crystal & method & remark & ideal work of separation (W$_{sep}$) [J/m²] \\
\hline
scandium trialuminide (111)/scandium disilicate (110) & ML-r2SCAN+rVV10 & this method failed a lab check & 0.84 \\